Estimated by a model fitted to DFT

TiN(100) (Fm-3m) deposited on Sr$_2$NI(11-20) (R-3m)
functional: ML-r2SCAN+rVV10
remark: this method failed a lab check: work of separation
work of separation: 0.57 J/m²

Cr$_3$Si(100) (Pm-3n) deposited on ScNiSb(100) (F-43m)
functional: ML-r2SCAN+rVV10
remark: this method failed a lab check: work of separation
work of separation: 3.26 J/m²